Compound, Symmetry, Case, Theory, Wavenumber below which vibrational modes carry 90% of the heat current [cm⁻¹]
Ba2Ag2CuMgF14, P-1, at 300 K, ML-r2SCAN+U, 158
tetragonal Cr₇La₂BaO₁₉, "I4/mmm, no. 139", calculated at 300 K, ML-r2SCAN+U, 220
orthorhombic HgOHF, "P2₁2₁2₁, no. 19", calculated at 300 K, ML-r²SCAN, 125
BaAs2, P21/m, at 300 K, ML-r²SCAN, 95
rhombohedral MnGeCo₂O₆, "R3̄, no. 148", calculated at 300 K, ML-r2SCAN+U, 231
rhombohedral GaGeS, "R3̄m, no. 166", calculated at 300 K, ML-r2SCAN+rVV10, 119
orthorhombic Ca₂Sr₄GeSe₆S₂, "Ama2, no. 40", calculated at 300 K, ML-r2SCAN+rVV10, 110
monoclinic BiAsS₄, "P2₁, no. 4", calculated at 300 K, ML-r²SCAN, 86
orthorhombic LuSbO₄, "Imma, no. 74", calculated at 300 K, ML-r²SCAN, 215
trigonal Mg₃Si₃Po₂Ir₂Se₄, "P3̄m1, no. 164", calculated at 300 K, ML-r2SCAN+rVV10, 112
monoclinic Ca₄YS₁₀Al₃, "Cm, no. 8", calculated at 300 K, ML-r²SCAN, 204
orthorhombic Sc₂MgGeN₄, "Pbca, no. 61", calculated at 300 K, ML-r²SCAN, 210
rhombohedral V₂Ca₂SrO₈, "R3̄, no. 148", calculated at 300 K, ML-r²SCAN, 397
orthorhombic Fe₂Rb₂Si₃Te₇Se₃, "Cmmm, no. 65", calculated at 300 K, ML-r2SCAN+rVV10, 117
monoclinic Co₂PO₄Cl, "C2/c, no. 15", calculated at 300 K, ML-r2SCAN+U, 185
rhombohedral BiLaSr₃O₆, "R3̄c, no. 167", calculated at 300 K, ML-r²SCAN, 210
orthorhombic PbCa₂C₂O₆F₂, "Cmcm, no. 63", calculated at 300 K, ML-r²SCAN, 227
orthorhombic Y₂BeTe₄, "Pnma, no. 62", calculated at 300 K, ML-r2SCAN+rVV10, 75
monoclinic Ba₂AgNb₂O₈, "C2/m, no. 12", calculated at 300 K, ML-r²SCAN, 235
orthorhombic Bi₂CrErBaO₁₀, "Cmm2, no. 35", calculated at 300 K, ML-r2SCAN+U, 185
triclinic PuPbAgO₅, "P1̄, no. 2", calculated at 300 K, ML-r2SCAN+U, 277
orthorhombic NbCoPb₄O₈, "Cmmm, no. 65", calculated at 300 K, ML-r2SCAN+U, 311
triclinic Mo₂Sr₅P₇, "P1̄, no. 2", calculated at 300 K, ML-r2SCAN+rVV10, 103
tetragonal Ta₂HfO₆, "P4₂/mnm, no. 136", calculated at 300 K, ML-r2SCAN+U, 191
orthorhombic Co₃Be₄Sr₂₀B₆N₂₅, "P2₁2₁2, no. 18", calculated at 300 K, ML-r²SCAN, 159
monoclinic Sc₂GeO₅, "P2/m, no. 10", calculated at 300 K, ML-r²SCAN, 220
monoclinic Mo₃Zn₂O₈, "C2/m, no. 12", calculated at 300 K, ML-r2SCAN+U, 172
orthorhombic Be₃ZnSe₄, "Pmn2₁, no. 31", calculated at 300 K, ML-r2SCAN+rVV10, 133
monoclinic Ru₂NiHfSO₉, "P2₁, no. 4", calculated at 300 K, ML-r2SCAN+rVV10, 156
rhombohedral Sn₂Be₄KAs₇P₂, "R3̄m, no. 166", calculated at 300 K, ML-r²SCAN, 141
tetragonal CrRaO₄, "I4₁/amd, no. 141", calculated at 300 K, ML-r²SCAN, 114
orthorhombic CdAsP, "I2₁2₁2₁, no. 24", calculated at 300 K, ML-r²SCAN, 88